Learned estimates of DFT results

formula & symmetry & case & method & thermal diffusivity α (lattice only) [mm²/s] \\
\hline
SrSnSiO5 & C2/c & at 300 K & ML-DFT-r2SCAN & 1.41 \\
Na₈TaNb₇O₂₄ & R3 & temperature: 300 K & ML-DFT-r2SCAN & 0.92 \\
Rb3TaSe4 & Pnma & at 300 K & ML-r²SCAN+rVV10 & 0.280 \\
Rb₂LiNbSe₄ & Fddd & temperature: 300 K & ML-r²SCAN+rVV10 & 0.356 \\
antimony oxysulfide & P4₃2₁2 & temperature: 300 K & ML-r²SCAN+rVV10 & 0.79 \\
K₂TiOS₂ & P2₁/c & temperature: 300 K & ML-DFT-r2SCAN & 0.91 \\
BeCu₃P₁₃ & C2 & temperature: 300 K & ML-DFT-r2SCAN & 1.44 \\
Rb2C2 & Pnma & at 300 K & ML-DFT-r2SCAN & 0.75 \\
Ca2NbN3 & P-1 & at 300 K & ML-DFT-r2SCAN & 1.84 \\
Ba₂GeSe₄ & Ama2 & temperature: 300 K & ML-r²SCAN+rVV10 & 0.42 \\
Mn₅TeS₄ & I-4m2 & temperature: 300 K & ML-DFT-r2SCAN & 3.18 \\
Li2Zr4O9 & C2/m & at 300 K & ML-DFT-r2SCAN & 1.99 \\
K₂BrAlF₆ & C222₁ & temperature: 300 K & ML-DFT-r2SCAN & 0.40 \\
Dy₂Cu₂O₅ & Pbam & temperature: 300 K & ML-DFT-r2SCAN & 1.18 \\
MgSi5Pd3Se14 & P-31m & at 300 K & ML-r²SCAN+rVV10 & 2.16 \\
NaNiPS4 & I4/mcm & at 300 K & ML-DFT-r2SCAN & 0.93 \\
MgAlIO₆ & P-31c & temperature: 300 K & ML-r²SCAN+U & 4.3 \\
magnesium metaphosphate & P-31m & temperature: 300 K & ML-DFT-r2SCAN & 9.0 \\
Sc₃CoO₆ & Imma & temperature: 300 K & ML-r²SCAN+U & 7.4 \\
RbTbCdTe₃ & Cmcm & temperature: 300 K & ML-r²SCAN+rVV10 & 0.89 \\
Ba₂HfTiS₇ & P2₁/m & temperature: 300 K & ML-r²SCAN+rVV10 & 0.79 \\
Sr₆Mg₃Sb₅As₉ & P2₁ & temperature: 300 K & ML-r²SCAN+rVV10 & 0.95 \\
BaCo(SeO₄)₂ & Pmm2 & temperature: 300 K & ML-r²SCAN+U & 0.63 \\
Hg₂AgF₆ & I4/mmm & temperature: 300 K & ML-DFT-r2SCAN & 0.61 \\